Machine-learned estimates follow: all values approximate what the named method would give, and none is a calculation or measurement. Some random noise has been added.

If you need the work of separation for an interface holding 12.0 N atoms per square nanometre between Cr(110) and MnP-type NiGe(210) (remark: not checked against measurements), surrogate r2SCAN gives 0.9 J/m².
The surrogate r2SCAN+rVV10 functional places the work of separation for Ir(111) in contact with Ta2O5(111) (B-type pentoxide structure) across an interface containing N at an areal density of 2.0 nm^-2 (remark: this method failed a lab check: a work of adhesion's change between two substrates) at 1.12 J/m².
In the case of an overlayer of Co(0001) on rock salt-type TiN(110) with N impurities at 4.8e14 cm⁻² at the buried interface (remark: this method has passed no lab check, and failed one on pairs that react), the work of separation after relaxation from surrogate r2SCAN+rVV10 is 2.8 J/m².
The surrogate r2SCAN+rVV10 value of the impurity-modified work of separation for In(101) on VC(110) (rock salt structure) with 8.9e14 atoms/cm² of Cl between them (remark: this method has passed no lab check, and failed one on pairs that react) is 0.79 J/m².
Result for the Pd(001)/ZrO2(110) (polar orthorhombic hafnia structure) junction incorporating a sheet density of 1.3e15 C atoms per cm² (remark: this method failed a lab check: a work of adhesion's change between two substrates), surrogate r2SCAN+rVV10 level, relaxed separation work (lower of the values for leaving the impurity on the film or on the substrate): 1.13 J/m².
In surrogate r2SCAN, the work of separation associated with the W(110)/WC-ended ζ-Fe2N-type W2C(110) junction incorporating Al at an areal density of 8.8 nm^-2 (remark: not checked against measurements) is 3.09 J/m2.
For reference, the surrogate r2SCAN+rVV10 relaxed adhesion energy (work per area to split the interface, minimized over which surface keeps the impurity) for the Ag(111)/ZrO2(-111) (baddeleyite structure) junction incorporating O at an areal density of 3.8 nm^-2 (remark: this method failed a lab check: a work of adhesion's change between two substrates) is about 1.4 J/m².
The impurity-modified work of separation for the RuAl(110)/aluminium diboride-type YB2(10-11) boundary decorated with S impurities at 1.3e15 cm⁻² (remark: this method has passed no lab check, and failed one on pairs that react), according to surrogate r2SCAN+rVV10, is 2.0 J/m².
Surrogate r2SCAN+rVV10 work of separation after relaxation for Ag(001) deposited over 1.4e15 S atoms per square centimetre on HfC(001) (rock salt structure) (remark: this method has passed no lab check, and failed one on pairs that react): 1.2 J/m2.
Within the surrogate r2SCAN+rVV10 approximation, the impurity-modified work of separation for the interface between Cu(111) and orthorhombic perovskite-type LaGaO3(100) containing 1/2 ML of B (remark: this method failed a lab check: a work of adhesion's change between two substrates) takes the value 1.66 J/m2.
The table lists the surrogate r2SCAN relaxed separation energy per unit area for the Au(001)/X2 oxyorthosilicate-type Y2SiO5(-111) junction incorporating an amount of F equivalent to 0.18 ML (remark: not checked against measurements) as 1.01 J/m².
Q: What is the surrogate r2SCAN+rVV10 relaxed work of separation (impurity left on the energetically preferred surface) for Mo(110) deposited over a sheet density of 1.1e15 Ti atoms per cm² on TaN-ended Ta2N(10-11) (ε-Fe2N structure) (remark: this method has passed no lab check, and failed one on pairs that react)? A: about 4.4 J/m².
In the case of the Cd(0001)/B-ended ScB2(11-21) (aluminium diboride structure) junction incorporating 13.1 atoms/nm² of N (remark: this method has passed no lab check, and failed one on pairs that react), the interfacial work of separation from surrogate r2SCAN+rVV10 is 0.8 J/m2.
